rhombohedral Sc$_3$Ni$_3$Pd$_3$RhS$_{12}$ (R$\bar{3}$) by ML-r2SCAN -> predicted band gap volume deformation potential 1.01 eV
triclinic C$_6$H$_{12}$N$_4$OS (P$\bar{1}$) by ML-r2SCAN+rVV10 -> predicted band gap volume deformation potential 1.07 eV
rhombohedral As$_2$P$_2$Se$_6$ (R3) by ML-r2SCAN+rVV10 -> predicted band gap volume deformation potential 2.73 eV
monoclinic Ge$_3$As$_2$Se$_3$ (C2) by ML-r2SCAN+rVV10 -> predicted band gap volume deformation potential 1.21 eV